Estimates for ideal, clean interfaces

estimated r2SCAN+rVV10 gives a film of C40 NbGe2(10-10) on fcc Pt(100) a work of separation W_sep of 4.26 J/m^2. estimated r2SCAN+rVV10 predicts that a film of cubic Cs2GeF6(111) on orthorhombic Zn2SnO4(101) [spinel (111)] has a work of separation W_sep of 0.69 J/m^2. estimated r2SCAN+rVV10 predicts that a film of rhombohedral Sr2NBr(10-14) on rhombohedral AlF3(11-20) has a work of separation W_sep of 0.67 J/m^2. estimated r2SCAN+rVV10 gives a film of bcc Cr(110) on cubic CdTe(110) (remark: this method failed a lab check: work of separation) a work of separation W_sep of 1.61 J/m^2.